| Compound | Space group | Functional | Result |
|---|---|---|---|
| FeO3Se | Pnma, no. 62 | ML-r2SCAN+U and HSE06 | ε∞ 4.13 |
| CdO6TeW | P-421m, no. 113 | ML-r²SCAN | ε∞ 4.48 |
| F9K5N6Sr2 | P-1, no. 2 | ML-HSE06 | ε∞ 1.98 |
| CsO20Rh2V6 | Amm2, no. 38 | ML-r2SCANh | ε∞ 5.61 |
| AlVO3 | P-1 | ML-HSE06, on the structure from r2SCAN+U | ε∞ 4.21 |
| CaH4Mg | Cmc21, no. 36 | ML-HSE06 | ε∞ 3.85 |
| Ca2RuH6 | Fm-3m | ML-r²SCAN | ε∞ 4.24 |
| RbK(ClO4)2 | R-3m | ML-r²SCAN | ion-clamped dielectric constant (r²SCAN) 2.15 |
| As3Ca4 | Pbam, no. 55 | ML-HSE06 | ε∞ 8.00 |
| ZnCoFe4O8 | R3m | ML-r2SCANh | ε∞ 5.28 |
| C8H26O4Pt2 | P-1, no. 2 | ML-HSE06 | ε∞ 2.68 |
| Cu2SSe3SiZn | Cm, no. 8 | ML-r²SCAN | ε∞ 7.94 |
| BFeS7Sm3 | P63, no. 173 | ML-r2SCAN and HSE06 | ε∞ 6.49 |
| Ag2BeGeTe4 | I-4 | ML-r2SCANh | ε∞ 9.7 |
| Ca3O6RhSc | R-3c, no. 167 | ML-HSE06 | ε∞ 4.20 |
| LiCrP2C2S10 | P21 | ML-r²SCAN | ion-clamped dielectric constant (r²SCAN) 5.13 |
| Ag8Al6F32InTc | P-1, no. 2 | ML-HSE06 | ε∞ 2.41 |
| C14H10FeN6Ni | Pnnm, no. 58 | ML-HSE06 | ε∞ 2.99 |
| F10Pb3Zr | Cmcm, no. 63 | ML-HSE06 | ε∞ 2.96 |
| CaTa6O16 | Pm | ML-r²SCAN | ε∞ 4.98 |
| MgHgSn2(SO4)6 | R3 | ML-r²SCAN | ε∞ 2.71 |
| F4Li2OV | Cmcm, no. 63 | ML-r2SCAN+U and HSE06 | ε∞ 2.43 |
| Ba2O12RaU3 | P1, no. 1 | ML-HSE06 | ε∞ 3.89 |
| Cl4PdTl2 | P4/mmm, no. 123 | ML-r2SCAN and r2SCAN+rVV10 | ε∞ 3.88 |